Estimates, from a fitted model

Columns: ML-estimated phononic thermal conductivity [W/(m K)]; ML-estimated modulus of compression [gigapascals]
barium thallium telluride (BaTl2Te2) | 0.77 24.5
SnGeO4 | 23 223
calcium europium iron antimonide (Ca0.833Eu0.147Fe4Sb12.08) (Im-3, cubic) | 1.5 88
copper indium aluminum telluride (CuIn0.64Al0.36Te2) | 3.9 46.6
Na6P4Mg3S16 | 1.2 29.4
MgTi(PtSb)2 | 3.4 125
AgGa3Sb2Te2 | 2.4 49.3
potassium erbium gold selenide (KEr2AuSe4) | 1.2 51
cerium potassium iron antimonide (Ce0.637K0.273Fe4Sb11.97) | 1.5 88
EuPd2Si1.81Ge0.19 | 4.3 112
VCoSn (F-43m) | 11 137
beryllium aluminum arsenide (Be5Al2As6) (Pnma, orthorhombic) | 12 80
CaHg2Sb2 | 0.8 45.1
calcium bismuth oxide (CaBi2O2) | 2.4 54
AlV | 33 134
barium scandium copper selenide (BaScCuSe3) | 1.7 53